* glassy Ge₀.₂₃Te₀.₇₇: ML-r2SCAN+D3 (remark: a learned potential made the glass) energy of formation (E_form) 0.08 eV/atom
* F-43m BeS(110) on R-3 MgTiO3(10-14), fit 3: ML-r2SCAN+rVV10 with HSE06 band edges VBO (BeS relative to MgTiO₃) 2.39 eV
* TaBi3O7 in P-1, (100) surface: ML-r2SCAN+rVV10 surface energy σ 0.62 J/m^2
* YIr/AlGaN₂(000-1) Schottky junction: ML-r2SCAN with HSE06 band edges (remark: this method failed a lab check) electron injection barrier 1.99 eV
* magnesium selenide/In₀.₈₁₂₅Al₀.₀₆₂₅Ga₀.₁₂₅As₀.₃₇₅P₀.₆₂₅ heterojunction, pseudomorphic on GaAs(001): ML-HSE06+SOC (remark: this method failed a lab check) CBO (In₀.₈₁₂₅Al₀.₀₆₂₅Ga₀.₁₂₅As₀.₃₇₅P₀.₆₂₅ relative to MgSe) -0.65 eV
* IrPt₃Ge₄ in Pm: ML-DFT (r2SCAN) K_0 173 GPa
* potassium(110) bonded to Ti-terminated Ti₂SC(0001): ML-r2SCAN+rVV10 (remark: this method failed a lab check) separation work 1.16 J/m^2
* FrSbP₂ in I-42d, francium interstitial migration, ion charge: 1, path: the easiest: ML-HSE06 on a learned potential's paths migration barrier 0.14 eV
* YTmO₂Te in Cmc2₁, (110) facet, from the bulk band edges: ML-hybrid DFT (HSE06) (remark: 4f levels left out) ionisation energy 4.57 eV
* Y6NS5 in C2/m: ML-DFT (r2SCAN) K_0 103 GPa
* Tl4Ag3Te3Pd3O24 in I4/mmm: ML-DFT (r2SCAN) K_0 141 GPa
* Rb₂In₆As₄Te in Fmm2: ML-hybrid DFT (HSE06) predicted bandgap energy 0.74 eV
* potassium phosphide (0001) [P6₃/mmc]/barium titanate (110) [P4mm] stack: ML-r2SCAN+rVV10 with HSE06 band edges VBO (K₃P relative to BaTiO₃) 2.99 eV
* SrPt₅Ge₂ in Immm: ML-DFT (r2SCAN) plasma frequency 3.92 eV
* La₂AlSbTe₆ in Imm2: ML-r2SCAN+rVV10 effective mass of a hole (m*_h) 0.58 m0
* Zr₂FeNiSb₂ in I-42d: ML-DFT (r2SCAN) static dielectric constant κ 29.9